A fitted model's guesses for materials that may not exist (not calculations)

ML-r²SCAN run on AsFe2O5 (No. 2) finished: bulk modulus = 117 GPa
ML-r²SCAN+rVV10 with HSE06 band edges run on Cu(111)–KBr(110) interface finished: electron barrier = 2.30 eV
ML-r²SCAN run on ScCo6Ge4Cu2 (P6/mmm) finished: bulk modulus = 165 GPa
ML-r²SCAN run on amorphous C29H27Si34O10 (ρ = 2.338 g/cm³) (remark: a learned potential made the glass) finished: static dielectric constant = 7.10